Au(001) on Zr-ended CaZrO3(010) (orthorhombic perovskite structure) was studied in ML-r2SCAN+rVV10 (remark: this method failed a lab check), where its ideal work of separation equals 1.1 J m-2.

Within ML-r2SCAN+U, SnMn2SrO6 (R3) (T = 300 K) is found to have a lattice thermal conductivity κl in the absence of isotopic disorder of 5 W/mK.

S replacing O in ordered HfGe0.5Si0.5O4 (I-4m2) was studied in ML-r2SCAN with HSE06 band edges (remark: further charges may be stable), where its acceptor ionization energy (0/−) equals 5.6 eV.

Within ML-r2SCAN+rVV10 with HSE06 band edges, Fe replacing Ga in Ga2CaBa2As4 (C2/m) (remark: further charges may be stable) is found to have a (+/0) CTL above the VBM of 0.1 eV.

A Ge antisite on the Zn site in Cu2ZnGeSe4 (copper zinc germanium selenide) (I-4) was studied in ML-r2SCAN with HSE06 band edges (remark: further charges may be stable), where its (+/0) CTL above the VBM equals 0.7 eV.

Within ML-r2SCAN+rVV10 with HSE06 band edges, a R-3c PrAlO3(01-12)/P-3m1 La2O2S(01-11) heterostructure (remark: 4f levels left out) is found to have an Ev(PrAlO3) - Ev(La2O2S) of -0.3 eV.

Within ML-DFT-r2SCAN, amorphous Al2O3 with a largely disordered LuV metal gate (remark: a learned potential made the glass; this method failed a lab check) is found to have an EWF of 3.3 eV.

Within ML-DFT-r2SCAN, Na5CuSe8 (P-42m) (T = 300 K) is found to have a lattice thermal conductivity κl in the absence of isotopic disorder of 0.6 W/mK.